These calculated values have been blurred a little, so none is exact.

With exchange and correlation described by approximate r²SCAN, the strongest segregation energy for the Tc impurity in HCP Co at T = 400 K is -0.2 eV.
The entry for Cu hopping between interstitial positions in anatase titanium(IV) oxide (I4_1/amd, No. 141, charge state +2, unpaired electrons: 1) records the approximate r²SCAN migration barrier for 3D diffusion as 1.28 eV.
As for F hopping between interstitial positions in hexagonal lanthanum sesquioxide (P-3m1, No. 164, charge state -1), the activation barrier for 3D migration (upper bound) with approximate r²SCAN comes out at 1.32 eV.
For the Si0.5Ge0.5-on-Si(110) heterojunction (remark: the alloy is an ordered stand-in), the approximate r²SCAN valence band offset Ev(Si0.5Ge0.5) − Ev(Si) is 0.48 eV.
Approximate r2SCAN+rVV10 with HSE06 band edges conduction band offset Ec(WSSe) − Ec(ZrSe2) for monolayer WSSe stacked on monolayer ZrSe2: 1.28 eV.
